Crystal & Method & Remark & Result \\
\hline
Ge–Sb–S glass (21 at.% Ge, 50 at.% Sb and 29 at.% S) & ML-r2SCAN+D3 & a learned potential made the glass & estimated gap without tail states 1.14 eV \\
Ge–As–Sb–Se glass (25 at.% Ge, 11 at.% As, 40 at.% Sb and 24 at.% Se) & ML-r2SCAN+D3 & a learned potential made the glass & estimated gap without tail states 1.09 eV \\
amorphous Al49Se46Ti5 oxide & ML-r²SCAN & a learned potential made the glass & estimated gap with tail states 3.20 eV \\
Ge–Sb–Se–S glass (30 at.% Ge, 16 at.% Sb, 46 at.% Se and 8 at.% S) & ML-HSE06 & a learned potential made the glass & estimated gap without tail states 1.89 eV \\